Approximate values from a learned model (not simulated directly):

* YHfAl4 (F-43m): ML-DFT (r2SCAN) sunlight absorbed by an opaque piece 41 %
* C3H7NS (P212121): ML-hybrid DFT (HSE06) density 1.3 g/cm³
* Tl2Mn2(P2O7)F2 (Pbcn): ML-hybrid DFT (HSE06) predicted least direct gap 4.4 eV
* (100)-oriented La2Mo3O12 surface (Pbcn): ML-DFT (r2SCAN) filled surface states above valence top 0.30 eV